A fitted model's guesses for possibly hypothetical materials (not calculations)

NpGeCl6 in C2/m / ML-HSE06 hybrid DFT / estimated E_gap 2.23 eV
MgZn2SeO6 in C2/c / ML-DD-RSH-CAM / estimated E_gap 5.10 eV
HfNS in P-3m1 / ML-HSE06 hybrid DFT / estimated E_gap 0.29 eV
Ca6SbAs3 in Cmc21 / ML-HSE06 hybrid DFT / estimated E_gap 1.50 eV
CuInSeS in I212121 / ML-DD-r2SCANH with spin-orbit coupling / estimated E_gap 0.85 eV
Mg3Mn2Cd3Te8 in P-1 / ML-HSE06 hybrid DFT / estimated E_gap 2.55 eV
Cu8CdBe15Ga8Te32 in P-4 / ML-HSEsol / estimated E_gap 1.68 eV
In8As6Se3 in Cm / ML-HSE06 hybrid DFT / estimated E_gap 0.74 eV
Ga12O17 in Pm / ML-HSE06 hybrid DFT / estimated E_gap 3.23 eV
Ca2AlSbN4 in P21 / ML-DD-r2SCANH with spin-orbit coupling / estimated E_gap 3.89 eV
LiBa2TcO6 in P212121 / ML-GW (G0W0@r2SCAN) / estimated E_gap 3.10 eV
C4H4CdN6S4 in C2/c / ML-HSE06 hybrid DFT / estimated E_gap 3.98 eV
CaMn6Cu9Te19 in P42/mnm / ML-HSE06 hybrid DFT / estimated E_gap 0.00 eV
BiCaSe3 in C2/m / ML-HSE06 hybrid DFT / estimated E_gap 1.26 eV
Be2CON2 in P63/mmc / ML-HSE06 hybrid DFT / estimated E_gap 4.20 eV
NaFeOF2 in P63/mmc / ML-HSE06 hybrid DFT / estimated E_gap 3.63 eV
Mg2Sc2Te5 in P-3m1 / ML-HSE06 hybrid DFT / estimated E_gap 1.26 eV
TeC6N4H8Cl2 in P-4 / ML-HSE06 hybrid DFT / estimated E_gap 3.25 eV
CAsOF7 in P1 / ML-DD-r2SCANH with spin-orbit coupling / estimated E_gap 11.17 eV
Rb3Si3Ag3Te9P4S6 in P21 / ML-HSE06 hybrid DFT / estimated E_gap 1.90 eV
BaCa2MgSi2O8 in P-3m1 / ML-HSE06 hybrid DFT / estimated E_gap 6.77 eV
AgInSe2 in I-42d / ML-evGW0 / estimated E_gap 1.01 eV
LiBeIn4AgSe8 in Pmn21 / ML-DD-r2SCANH with spin-orbit coupling / estimated E_gap 1.80 eV
NdWO4Br in P-1 / ML-HSE06 hybrid DFT (remark: 4f levels left out) / estimated E_gap 3.61 eV